ML estimates for materials that may not exist:

At the ML-DFT-r2SCAN level, amorphous Si₃₅.₉₉Al₀.₇₃O₄₃.₆₆N₁₉.₆₂ (remark: a learned potential made the glass) shows a formation energy of -2.2 eV/atom.
According to ML-r2SCAN+D3, amorphous As32Sb12Si7Te45Se4 (remark: a learned potential made the glass) has a formation energy of 0.1 eV/atom.
According to ML-r2SCAN+D3, amorphous gallium-arsenic-tellurium-selenium (7 at.% Ga, 16 at.% As, 67 at.% Te and 10 at.% Se) (remark: a learned potential made the glass) has a formation energy of 0.0 eV/atom.
At the ML-r2SCAN+D3 level, amorphous germanium-tellurium-selenium (25 at.% Ge, 69 at.% Te and 6 at.% Se) (remark: a learned potential made the glass) shows a formation energy of 0.1 eV/atom.
According to ML-r2SCAN+D3, amorphous germanium-selenium (27 at.% Ge and 73 at.% Se) (remark: a learned potential made the glass) has a formation energy of -0.1 eV/atom.
According to ML-r2SCAN+D3, amorphous As37Si19La27Se17 (remark: a learned potential made the glass) has a formation energy of -1.1 eV/atom.
According to ML-r2SCAN+D3, amorphous germanium-antimony-tellurium (33 at.% Ge, 6 at.% Sb and 61 at.% Te) (remark: a learned potential made the glass) has a formation energy of 0.0 eV/atom.
According to ML-r2SCAN+D3, amorphous arsenic-antimony-selenium (28 at.% As, 21 at.% Sb and 51 at.% Se) (remark: a learned potential made the glass) has a formation energy of -0.1 eV/atom.
According to ML-DFT-r2SCAN, amorphous Si₃₄.₆Mg₂.₃Sr₁.₅O₃₈.₈N₂₂.₈ (remark: a learned potential made the glass) has a formation energy of -2.1 eV/atom.
At the ML-DFT-r2SCAN level, amorphous Si₃₁.₁Sr₆.₈O₄₈.₅N₁₃.₇ (remark: a learned potential made the glass) shows a formation energy of -2.5 eV/atom.
According to ML-r2SCAN+D3, amorphous silicon-arsenic-antimony-tellurium-sulfur (7 at.% Si, 30 at.% As, 8 at.% Sb, 25 at.% Te and 30 at.% S) (remark: a learned potential made the glass) has a formation energy of -0.1 eV/atom.
At the ML-r2SCAN+D3 level, amorphous Ge47Se53 (remark: a learned potential made the glass) shows a formation energy of -0.1 eV/atom.
At the ML-DFT-r2SCAN level, amorphous Ga oxynitride with 6% N (remark: a learned potential made the glass) shows a formation energy of -2.1 eV/atom.
At the ML-DFT-r2SCAN level, amorphous La₂₅.₂Al₇.₄Si₆.₂O₆₁.₂ (remark: a learned potential made the glass) shows a formation energy of -3.5 eV/atom.
At the ML-DFT-r2SCAN level, amorphous Si₂₈.₄Sc₁₀.₅O₃₈.₅N₂₂.₆ (remark: a learned potential made the glass) shows a formation energy of -2.3 eV/atom.
At the ML-r2SCAN+D3 level, amorphous germanium-silicon-tellurium-selenium (27 at.% Ge, 17 at.% Si, 25 at.% Te and 31 at.% Se) (remark: a learned potential made the glass) shows a formation energy of -0.1 eV/atom.
According to ML-DFT-r2SCAN, amorphous Si₂₇.₇Sc₄.₄Ta₁.₇O₆₆.₂ (remark: a learned potential made the glass) has a formation energy of -3.0 eV/atom.
At the ML-r2SCAN+D3 level, amorphous gallium-silicon-selenium-sulfur (52 at.% Ga, 11 at.% Si, 13 at.% Se and 24 at.% S) (remark: a learned potential made the glass) shows a formation energy of -0.4 eV/atom.
At the ML-r2SCAN+D3 level, amorphous germanium-arsenic-selenium (14 at.% Ge, 13 at.% As and 73 at.% Se) (remark: a learned potential made the glass) shows a formation energy of -0.1 eV/atom.
According to ML-r2SCAN+D3, amorphous germanium-silicon-antimony-tellurium-selenium (13 at.% Ge, 16 at.% Si, 11 at.% Sb, 47 at.% Te and 13 at.% Se) (remark: a learned potential made the glass) has a formation energy of 0.0 eV/atom.
According to ML-r2SCAN+D3, amorphous Sb33Ge16Se44Te7 (remark: a learned potential made the glass) has a formation energy of -0.1 eV/atom.
At the ML-DFT-r2SCAN level, amorphous Si₃₀.₁Sr₄.₉Y₃O₄₆.₄N₁₅.₅ (remark: a learned potential made the glass) shows a formation energy of -2.5 eV/atom.
According to ML-r2SCAN+D3, amorphous Ge34Ga28Se38 (remark: a learned potential made the glass) has a formation energy of -0.3 eV/atom.
According to ML-DFT-r2SCAN, amorphous Ta₂₁.₄Mg₁₂.₆O₆₆ (remark: a learned potential made the glass) has a formation energy of -2.9 eV/atom.
At the ML-DFT-r2SCAN level, amorphous Si₂₀Al₁₃Ta₂.₁O₆₄.₉ (remark: a learned potential made the glass) shows a formation energy of -3.0 eV/atom.
According to ML-r2SCAN+D3, amorphous germanium-silicon-sulfur (23 at.% Ge, 9 at.% Si and 68 at.% S) (remark: a learned potential made the glass) has a formation energy of -0.4 eV/atom.
At the ML-DFT-r2SCAN level, amorphous Si81Mg19 oxide (remark: a learned potential made the glass) shows a formation energy of -2.9 eV/atom.
According to ML-DFT-r2SCAN, amorphous Ge₂₅.₇Sr₈.₇Ti₁.₈O₆₃.₈ (remark: a learned potential made the glass) has a formation energy of -2.4 eV/atom.
According to ML-DFT-r2SCAN, amorphous Si₁₈.₂Al₁₈.₂O₆₃.₆ (remark: a learned potential made the glass) has a formation energy of -3.0 eV/atom.
At the ML-DFT-r2SCAN level, amorphous Sb74Y26 oxide (remark: a learned potential made the glass) shows a formation energy of -2.2 eV/atom.
At the ML-DFT-r2SCAN level, amorphous Sb92Ta8 oxide (remark: a learned potential made the glass) shows a formation energy of -1.8 eV/atom.
According to ML-r2SCAN+D3, amorphous silicon-arsenic-tellurium-selenium (9 at.% Si, 16 at.% As, 46 at.% Te and 29 at.% Se) (remark: a learned potential made the glass) has a formation energy of 0.0 eV/atom.